Estimated by a model fitted to DFT

A germanium substitutional on silicon adjacent to interstitial fluorine in 3C-SiC (F4̄3m) was studied in estimated HSE, where its binding energy of the complex ((Ge(Si)–Fᵢ)⁻ from Ge(Si)⁰ + Fᵢ⁻, energy cost of separating the pair) equals -0.02 eV. Within ML-predicted HSE, bromine hopping between interstitial positions in polar orthorhombic HfO₂ (Pca2₁) (charge state +3) is found to have a migration barrier of 1.72 eV. Fe on Al's site next to interstitial Cl in α-Al2O3 (R-3c) was studied in ML-predicted HSE, where its binding energy of the complex ((Fe(Al)–Clᵢ)⁺ from Fe(Al)⁰ + Clᵢ⁺, energy cost of separating the pair) equals 0.58 eV.